SiGe$_{3}$S$_{6}$O$_{2}$ (space group Pm) / ML-r2SCAN+rVV10 / modulus of rigidity (G): 16.2 GPa
dysprosium oxysulfide (space group P6$_{3}$/mmc) / ML-r2SCAN+rVV10 / modulus of rigidity (G): 71 GPa